Estimates for ideal, clean interfaces

tetragonal CaHCl(001) covered by cubic ZrMo2(100) / ML-r2SCAN+rVV10 (remark: this method failed a lab check: work of separation) / separation work 0.74 J m⁻²